Estimates, from a fitted model

For each compound: ML-estimated energy gap [eV]; ML-estimated modulus of rigidity [gigapascals]
KTi0.92Y0.08AsO5 = 3.22 40.9
I2O7 = 3.11 23.7
Mg$_2$SbO$_3$ = 3.22 51
CaBr$_2$O$_4$ = 3.39 18.6
AgAlCr$_4$S$_8$ = 1.62 37.2
EuLiO$_2$ = 3.52 52
Si$_{0.15}$B$_{0.85}$ = 1.20 42.6
Zr$_{0.5}$Ti$_{0.5}$Pb$_3$F$_{10}$ (Cmcm) = 4.65 18.9
NiTi$_2$O$_5$ = 2.35 79
SrMnGe$_{1.95}$Si$_{0.05}$O$_6$ (C2/c) = 3.37 45.7
Pb$_{0.81}$Sr$_{0.19}$Se = 0.68 26.0
Sr2In2Se5 = 2.17 18.1
NiC$_2$N$_2$O$_2$ = 3.43 27.0
Gd$_4$Ti(SO)$_4$ = 1.11 47.7
ZnNa4Sn2S7 = 2.76 12.8
Pr$_2$Mo$_2$O$_7$ = 0.39 71
Mg0.1Ga1.9O3 = 5.08 79
LaCaPO = 1.74 39.8
Cs$_2$AgBi$_{0.8}$Sb$_{0.2}$I$_6$ = 1.78 8.0
Na$_3$Be$_2$F$_7$ = 10.29 17.8
SnH$_5$CI$_{1.35}$Cl$_{1.65}$N$_2$ = 2.26 5.5
Cs0.06Rb1.94TeCl6 = 2.52 7.5
Cd$_2$In$_5$AgS$_{10}$ = 1.95 21.2
Sc$_{0.4}$Si$_{0.6}$O$_{1.9091}$ = 6.79 69
CsLiZnSe$_2$ = 3.17 18.3
Sr$_{0.15}$Eu$_{0.85}$Te = 1.98 22.4
AgZn$_{1.6}$Cd$_{0.4}$GaTe$_4$ = 1.42 19.6
Bi$_{1.8}$In$_{0.2}$Te$_2$Se = 0.36 18.6
Er0.04Y1.96O3 (Ia-3) = 5.68 66
Rb$_{0.94}$K$_{0.06}$HgP = 0.62 16.8
Pr$_{0.8}$Sm$_{1.2}$Zr$_2$O$_7$ = 4.74 85
LiBiPbSe$_3$ = 0.46 20.9